ML-r2SCAN+rVV10 predicts that monoclinic As2P2PdS7 (P2_1) has an average phonon frequency of 251 cm⁻¹.

ML-r2SCAN meta-GGA predicts that monoclinic NaSr3(HPO4)2(PO4) (C2/c) has an incompressibility K of 73 GPa.